Properties predicted by machine learning (not calculations):

formula; method; work of separation without relaxation [J/m^2]
single-layer MoS₂/Sb(01-12); ML-r2SCAN+rVV10; 0.36